| formula | symmetry | method | estimated band gap [eV] |
|---|---|---|---|
| Al8Ga8Mg7MnO32 | C2 | ML-DFT-r2SCAN | 1.97 |